The following values are all machine-learning estimates of the named functional's results, rather than calculations or measurements. Some random noise has been added.

The table lists the surrogate r2SCAN+rVV10 relaxed work of separation for Na(110) on Si-ended FeSi-type CoSi(111) with a sheet density of 1.3e15 C atoms per cm² trapped beneath the film (remark: this method has passed no lab check, and failed one on pairs that react) as about 1.69 J/m².
We report the surrogate r2SCAN+rVV10 relaxed work of adhesion for Ag(001) on In2O3(0001) (corundum structure) with Cl at a dose of 3.2e14 cm^-2 where the two meet (remark: this method failed a lab check: a work of adhesion's change between two substrates) as about 0.5 J/m².
Within surrogate r2SCAN, the interfacial work of separation for TiAl(101) on rock salt-type CaO(001) with B at 0.90 monolayer coverage trapped beneath the film (remark: not checked against measurements) comes to 1.25 J/m².
The surrogate r2SCAN+rVV10 prediction for the separation energy per unit area (after relaxation, impurity kept on the side that minimizes the energy) of the Sn(100)/B-type pentoxide-type Ta2O5(100) interface with Si at a dose of 1.2e15 cm^-2 (remark: this method failed a lab check: a work of adhesion's change between two substrates) is 0.6 J/m2.
As for RuAl(110) on VC(001) (rock salt structure) with F at a dose of 2.6e14 cm^-2 between them (remark: this method has passed no lab check, and failed one on pairs that react), the separation energy per unit area (after relaxation, impurity kept on the side that minimizes the energy) with surrogate r2SCAN+rVV10 comes out at about 1.9 J/m².
